| formula | symmetry | system | method | remark | result |
|---|---|---|---|---|---|
| Tl(0001) on B-ended ReB$_{2}$(0001) (rhenium diboride structure) | - | - | ML-r²SCAN+rVV10 | this method failed a lab check | work of separation 1.0 J m⁻² |
| In$_{0.1875}$Al$_{0.75}$Ga$_{0.0625}$As/InGaP (43.75% In) heterojunction (substrate: Cd$_{0.625}$Mg$_{0.375}$S(110)) | - | - | ML-HSE06 with spin–orbit coupling | this method failed a lab check | valence band offset (In$_{0.1875}$Al$_{0.75}$Ga$_{0.0625}$As relative to In$_{0.4375}$Ga$_{0.5625}$P) 0.0 eV |
| NbHfON glass (28.1 at.% Nb, 4.2 at.% Hf, 46.1 at.% O and 21.7 at.% N) | - | - | ML-r²SCAN+rVV10 | a learned potential made the glass | volumetric mass density 5.5 g cm⁻³ |
| Ga$_{4}$Al$_{2}$O$_{9}$ | P$\bar{3}$c1 | 300 K | ML-r2SCAN | - | isotopically pure lattice thermal conductivity 12 W/(m·K) |